Surrogate-model predictions

P-3m1 NiTe2(0001) on R-3m Bi(01-12) / surrogate r2SCAN+rVV10 / ideal work of separation: 0.54 J/m2
hexagonal LiO(10-10) on top of wolframite-type InNbO4(110) / surrogate r2SCAN+rVV10 / ideal work of separation: 0.68 J/m2
hexagonal WN(10-12) on top of rhombohedral NaN3(01-12) / surrogate r2SCAN+rVV10 (remark: this method failed a lab check: work of separation) / ideal work of separation: 2.28 J/m2
monoclinic Cu6Sn5(001) on top of orthorhombic Sc2S3(001) / surrogate r2SCAN+rVV10 (remark: this method failed a lab check: work of separation) / ideal work of separation: 0.85 J/m2